PbSb2Ta2O9 in Cmc21 / ML-r2SCAN meta-GGA / n-type DOS effective mass 1.38 mₑ
K2InPuBr6 in P21/c / ML-r²SCAN+U+rVV10 / density of states effective mass of holes 3.73 mₑ
Pb3PSe2 in I4/mmm / ML-r²SCAN+rVV10 / ρλ product along the best axis 19.1 ×10⁻¹⁶ Ω m²
Lu3Ga5O12 in Ia-3d, P on Ga's site / ML-r²SCAN with HSE06 band edges (remark: further charges may be stable) / (+1/0) donor level below the conduction band 0.63 eV
Y2CuFe3 in P4/nmm / ML-r2SCAN meta-GGA / imaginary part of the relative permittivity at 633 nm 18.7
Ca2TmTaO6 in R3 / ML-r²SCAN+U / vibrational Helmholtz free energy at 100 K 58.9 meV per atom
CsRbSr2As2 in P4mm, calculated at 300 K / ML-r2SCAN meta-GGA / median relaxation time of heat-carrying phonons 3.63 ps
SbOI in Cm / ML-r²SCAN and r²SCAN+rVV10 / frequency of the highest polar LO mode 644 cm-1
La2Re2In in C2/c / ML-r2SCAN meta-GGA / imaginary part of the dielectric constant due to interband transitions at 2 eV 23.3
orthorhombic VB(010)/cubic PbSe(100) / ML-r²SCAN+rVV10 / interface dipole potential step ΔV -0.13 eV
Ni2SbO3 in P-1 / ML-r²SCAN+U / V/N 12.2 A^3/atom
Sr8BiSb3Se2 in P3 / ML-r²SCAN+rVV10 shifted to the HSE06 gap / n_c(589 nm) 3.68